Estimates from a network trained on simulations for materials that may not exist:

Q: What does ML-HSE06 with spin–orbit coupling give for Al0.5625In0.4375As/Ga0.8125Al0.1875As on a (001) GaAs substrate (remark: this method failed a lab check)?
A: The electron barrier from the first layer into the second is -0.06 eV.